# Predictions of a model fitted to DFT for real and hypothetical materials

IrRu on amorphous Al2O3 with 7 O/nm² between them; ML-r2SCAN (remark: a learned potential made the glass; this method failed a lab check); effective work function: 6.20 eV
largely disordered BeW gate electrode on a-HfSiO4; ML-r2SCAN (remark: a learned potential made the glass; this method failed a lab check); effective work function: 4.18 eV
TiMn(VO4)2 [C2/m, no. 12]; ML-r2SCAN+U and HSE06; static dielectric constant: 22.3
MoRhP [Pnma]; ML-r2SCAN; resistivity at 300 K: 61 μΩ cm
Ba2ZrTeO6 [Fm-3m]; ML-r2SCAN (remark: without LO-TO splitting); highest zone-center phonon frequency: 736 cm⁻¹
α2-Ti3Al(0001)/cubic YN(100) stack; ML-r2SCAN+rVV10 with HSE06 band edges (remark: this method failed a lab check); electron barrier: -0.29 eV
ZrZnAl intermetallic [R3, no. 146]; ML-r2SCAN, from the Fermi surface; mean plasma frequency: 2.76 eV
amorphous As79Sc21 oxide; an ML model of a learned potential; density: 3.56 g/cm³
a-SiZrON (29.2 at.% Si, 8.2 at.% Zr, 38.2 at.% O and 24.4 at.% N); ML-r2SCAN (remark: a learned potential made the glass); static dielectric constant: 8.8
β-Al0.5In0.25Ga1.25O3–β-AlIn0.5Ga0.5O3 heterointerface on β-Ga2O3(001); an ML model of a dielectric-dependent hybrid with spin–orbit coupling (remark: this method failed a lab check); electron barrier from the first layer into the second: -0.06 eV
amorphous strontium silicon aluminum oxide (Sr0.73Si0.21Al0.06O1.24); ML-HSE06 (remark: a learned potential made the glass); estimated gap with tail states: 4.46 eV
Mg2AsN3 [Cmc21, no. 36]; ML-HSE06+D3; formation energy: -0.61 eV per atom